Within ML-r2SCAN with HSE06 band edges, the ZrAl3/diamond (110) interface (remark: this method failed a lab check) is found to have an electron injection barrier of 4.33 eV.
YPt2 on 4H-SiC(0001) was studied in ML-r2SCAN, where its interfacial energy γ equals 1.19 J m-2.